Machine-learning estimates, not calculations

compound & functional & remark & interface separation energy [J/m2] \\
\hline
TaRu(101) [P4/mmm] covered by NiS(11-20) [R3m] & ML-estimated r2SCAN+rVV10 & - & 3.18 \\
In4Te3(010) [Pnnm] covered by Cu(110) [Fm-3m] & ML-estimated r2SCAN+rVV10 & this method failed a lab check: work of separation & 0.94 \\
Sb2Te(0001) [P-3m1] covered by Nb3Ge(100) [Pm-3n] & ML-estimated r2SCAN+rVV10 & - & 2.23 \\
Pt3Ge(112) [I4/mcm] covered by Au(111) [Fm-3m] & ML-estimated r2SCAN+rVV10 & - & 2.3 \\
RbBr(110) [Fm-3m] covered by YPtSb(110) [F-43m] & ML-estimated r2SCAN+rVV10 & - & 0.82 \\
YCo5(10-10) [P6/mmm] covered by SrAg5(0001) [P6/mmm] & ML-estimated r2SCAN+rVV10 & - & 2.77 \\
CuRhO2(10-14) [R-3m] covered by HfGeO4(112) [I41/a] & ML-estimated r2SCAN+rVV10 & - & 1.65 \\
P4/mbm V3B2(201) on Pm-3m ScPt3(110) & ML-estimated r2SCAN+rVV10 & - & 5 \\
Pmmn Ag3Sn(001) on P63/mmc Dy(0001) & ML-estimated r2SCAN+rVV10 & - & 2.43 \\
AlAs(110) [F-43m] covered by PdCoO2(01-12) [R-3m] & ML-estimated r2SCAN+rVV10 & this method failed a lab check: work of separation & 1.27 \\
FeSi(110) [P213] covered by Y5Ge3(10-10) [P63/mcm] & ML-estimated r2SCAN+rVV10 & this method failed a lab check: work of separation & 3.27 \\
ZnAl2Te4(100) [I-4] covered by Cu2CdSiTe4(001) [I-42m] & ML-estimated r2SCAN+rVV10 & - & 0.31 \\
Pm-3m NiAl(110) on R-3m GaGeTe(0001) & ML-estimated r2SCAN+rVV10 & this method failed a lab check: work of separation & 0.37 \\
Pnma Cr3C2(001) on Fm-3m Ni(100) & ML-estimated r2SCAN+rVV10 & - & 5.07 \\
NdOCl(001) [P4/nmm] covered by BaMoO3(100) [Pm-3m] & ML-estimated r2SCAN+rVV10 & this method failed a lab check: work of separation & 0.93 \\
Pm-3m PdCu3(100) on Pnma PdGe(011) & ML-estimated r2SCAN+rVV10 & - & 2.66 \\